crystal  method  remark  result
Ge-Te-As-Si-Se glass (31 at.% Te, 19 at.% As, 9 at.% Si and 7 at.% Se, balance Ge)  ML-r2SCAN+D3  a learned potential made the glass  estimated gap without tail states 1.1 eV
amorphous Ga95La5 oxynitride with 20% N  ML-HSE06  a learned potential made the glass  estimated electronic gap counting tail states 3.4 eV
Ge-S-As-Se glass (33 at.% S, 26 at.% As and 7 at.% Se, balance Ge)  ML-HSE06  a learned potential made the glass  estimated gap without tail states 2.0 eV
magnesium aluminum silicon tantalum oxide glass (Mg0.52Al0.23Si0.14Ta0.11O1.42)  ML-HSE06  a learned potential made the glass  estimated electronic gap counting tail states 5.2 eV
titanium strontium silicon lanthanum oxide glass (Ti0.32Sr0.26Si0.22La0.2O1.64)  ML-HSE06  a learned potential made the glass  estimated electronic gap counting tail states 4.8 eV
Se-Sb-Ge glass (34 at.% Sb and 25 at.% Ge, balance Se)  ML-HSE06  a learned potential made the glass  estimated gap without tail states 1.5 eV
Mg20.3Si16.2Ta5O45N13.4 glass  ML-r²SCAN  a learned potential made the glass  estimated electronic gap counting tail states 3.3 eV
germanium aluminum tantalum oxide glass (Ge0.52Al0.39Ta0.09O1.85)  ML-r²SCAN  a learned potential made the glass  estimated electronic gap counting tail states 3.7 eV
Se-As-Te-Sb glass (40 at.% As, 15 at.% Te and 3 at.% Sb, balance Se)  ML-HSE06  a learned potential made the glass  estimated gap without tail states 1.8 eV
(Al0.62La0.38)2O3 glass  ML-r²SCAN  a learned potential made the glass  estimated electronic gap counting tail states 4.1 eV
Ga21.2Y19.4Al3.5O35.2N20.7 glass  ML-HSE06  a learned potential made the glass  estimated electronic gap counting tail states 3.5 eV
aluminum lanthanum silicon oxide glass (Al0.43La0.36Si0.21O1.605)  ML-r²SCAN  a learned potential made the glass  estimated electronic gap counting tail states 4.3 eV
Se-Sb-Si-Ge glass (20 at.% Sb, 20 at.% Si and 19 at.% Ge, balance Se)  ML-HSE06  a learned potential made the glass  estimated gap without tail states 1.7 eV
yttrium silicon titanium magnesium oxide glass (Y0.55Si0.27Ti0.1Mg0.08O1.645)  ML-r²SCAN  a learned potential made the glass  estimated electronic gap counting tail states 3.6 eV
silicon tantalum lanthanum oxide glass (Si0.41Ta0.36La0.23O2.065)  ML-r²SCAN  a learned potential made the glass  estimated electronic gap counting tail states 4.0 eV
silicon aluminum tantalum oxide glass (Si0.66Al0.26Ta0.08O1.91)  ML-r²SCAN  a learned potential made the glass  estimated electronic gap counting tail states 4.1 eV
amorphous Si42Sc29Al16Y13 oxide  ML-r²SCAN  a learned potential made the glass  estimated electronic gap counting tail states 4.4 eV
amorphous As22Sb15Ge33Te30  ML-HSE06  a learned potential made the glass  estimated gap without tail states 1.3 eV
Te-Ge-Sb-As glass (29 at.% Ge, 22 at.% Sb and 5 at.% As, balance Te)  ML-r2SCAN+D3  a learned potential made the glass  estimated gap without tail states 1.0 eV
Se-Si-Ge-Te glass (18 at.% Si, 17 at.% Ge and 16 at.% Te, balance Se)  ML-HSE06  a learned potential made the glass  estimated gap without tail states 2.1 eV
S-As-Se-Ga glass (26 at.% As, 20 at.% Se and 8 at.% Ga, balance S)  ML-r2SCAN+D3  a learned potential made the glass  estimated gap without tail states 1.7 eV
Si29.8Y7O49.3N13.9 glass  ML-r²SCAN  a learned potential made the glass  estimated electronic gap counting tail states 3.8 eV
amorphous As15Ga9Sb2Se74  ML-HSE06  a learned potential made the glass  estimated gap without tail states 1.9 eV
Si-S-B-Ge glass (31 at.% S, 12 at.% B and 11 at.% Ge, balance Si)  ML-r2SCAN+D3  a learned potential made the glass  estimated gap without tail states 1.7 eV
amorphous Si13Te87  ML-r2SCAN+D3  a learned potential made the glass  estimated gap without tail states 1.0 eV
amorphous As65Al35 oxide  ML-HSE06  a learned potential made the glass  estimated electronic gap counting tail states 4.7 eV
amorphous Ge23Si18Ga9Te50  ML-r2SCAN+D3  a learned potential made the glass  estimated gap without tail states 1.2 eV
amorphous S17Sb10Te66Se7  ML-HSE06  a learned potential made the glass  estimated gap without tail states 1.3 eV
amorphous Ge50Mg50 oxynitride with 33% N  ML-r²SCAN  a learned potential made the glass  estimated electronic gap counting tail states 2.7 eV
amorphous Sb16As4Se68Te12  ML-HSE06  a learned potential made the glass  estimated gap without tail states 1.5 eV
Sb-Se-Ge-Ga glass (35 at.% Se, 15 at.% Ge and 12 at.% Ga, balance Sb)  ML-HSE06  a learned potential made the glass  estimated gap without tail states 1.5 eV
amorphous Si51Ni49 oxynitride with 23% N  ML-r²SCAN  a learned potential made the glass  estimated electronic gap counting tail states 2.6 eV